crystal & space group & functional & estimated VBM–CBM gap [eV] \\
\hline
Lu₈Hf₃Se₁₈ & C2/m & ML-r2SCANh & 1.92 \\
As₈HgGe₇Se₂₀ & P3m1 & ML-r2SCAN+rVV10 & 0.62 \\